(10-10)-oriented hexagonal B3 N4 Sc1 surface in #186 by ML-r²SCAN => ionisation energy 5.00 eV
rhombohedral vanadium tungsten oxide (V2W2O11) in #166, (01-12) face by ML-r²SCAN => ionisation energy 8.66 eV
monoclinic zinc manganese gallium sulfide (ZnMnGa4S8) in #5, (100) face by ML-r²SCAN => ionisation energy 6.22 eV
hexagonal indium gallium nitride (InGa2N3) in #186, (10-10) face by ML-r2SCAN+rVV10 => ionisation energy 5.42 eV